Calculated results with some random noise added

{"formula": "wurtzite GaN", "sg": "P63mc", "case": "1NN complex of a single O atom replacing N with the H_i defect", "xc": "approximate HSE06", "binding energy (attraction positive) for O_N(+1) + H_i(-1) → O_N–H_i(0) [eV]": 0.67}
{"formula": "monoclinic HfO2", "sg": "P21/c", "case": "Zr at a Hf site beside W on the Hf site", "xc": "approximate HSE06", "binding energy (attraction positive) for W_Hf(+2) + Zr_Hf(0) → W_Hf–Zr_Hf(+2) [eV]": 0.49}
{"formula": "β-Ga2O3", "case": "complex of S substituting for O and one O atom in an interstitial position at nearest-neighbour separation", "xc": "approximate HSE06", "remark": "S_O–O_i(+2) has rearranged away from the named sites", "energy released by the reaction S_O(+2) + O_i(0) → S_O–O_i(+2) [eV]": 2.53}
{"formula": "α-Al2O3", "case": "nearest-neighbour configuration of substitutional Ti on the Al site and a single C atom replacing O", "xc": "approximate HSE06", "remark": "C_O–Ti_Al(+7) may not be converged; the host may rearrange around C_O–Ti_Al(+7); C_O(+6) may not be converged", "complex binding energy, C_O(+6) + Ti_Al(+1) → C_O–Ti_Al(+7) [eV]": -2.74}